Estimates for ideal, clean interfaces

Ba(110) on VN(110) (rock salt structure) was studied in estimated r2SCAN+rVV10 (remark: this method has passed no lab check, and failed one on pairs that react), where its reversible work per unit area to separate the interface into two free surfaces equals 2.27 J m-2.

the Au(111)/Si-ended Ti3SiC2(0001) interface was studied in estimated r2SCAN+rVV10 (remark: this method has passed no lab check, and failed one on pairs that react), where its reversible work per unit area to separate the interface into two free surfaces equals 2.84 J m-2.

Within estimated r2SCAN+rVV10, the hexagonal CaP(10-10)/stannite Cu2CdSnTe4(101) interface is found to have a work per unit area to separate the interface into two free surfaces of 1.24 J m-2.

the tetragonal W2B(211)/orthorhombic YGe3(001) interface was studied in estimated r2SCAN+rVV10, where its work per unit area to separate the interface into two free surfaces equals 3.26 J m-2.

Cd(0001) on NaTaO3(001) (orthorhombic perovskite structure) was studied in estimated r2SCAN+rVV10 (remark: this method failed a lab check: a work of adhesion's change between two substrates), where its reversible work per unit area to separate the interface into two free surfaces equals 0.45 J m-2.

Within estimated r2SCAN+rVV10, C2/m Ni3Sn4(100) on Cmcm NiB(010) is found to have a work per unit area to separate the interface into two free surfaces of 2.76 J m-2.

the tetragonal V3B2(201)/cubic GeTe(110) interface was studied in estimated r2SCAN+rVV10 (remark: this method failed a lab check: work of separation), where its work per unit area to separate the interface into two free surfaces equals 2.42 J m-2.

Within estimated r2SCAN+rVV10, the TiN(001)/HfSiO4(100) interface (remark: this method failed a lab check: a work of adhesion's change between two substrates) is found to have a reversible work per unit area to separate the interface into two free surfaces of 0.77 J m-2.

the CuPd(110)/ThO2(111) interface was studied in estimated r2SCAN+rVV10 (remark: this method failed a lab check: a work of adhesion's change between two substrates), where its reversible work per unit area to separate the interface into two free surfaces equals 1.15 J m-2.

Within estimated r2SCAN+rVV10, the orthorhombic AlGaN2(100) [wurtzite (11-20)]/orthorhombic antiperovskite Ba3GeO(010) interface is found to have a work per unit area to separate the interface into two free surfaces of 1.28 J m-2.

the tetragonal Mn2Au(001)/cubic LaAlO3(100) interface was studied in estimated r2SCAN+rVV10 (remark: this method failed a lab check: work of separation), where its work per unit area to separate the interface into two free surfaces equals 1.83 J m-2.

RuAl(110) on Si-ended W5Si3(110) (W5Si3 structure) was studied in estimated r2SCAN+rVV10 (remark: this method has passed no lab check, and failed one on pairs that react), where its reversible work per unit area to separate the interface into two free surfaces equals 3.93 J m-2.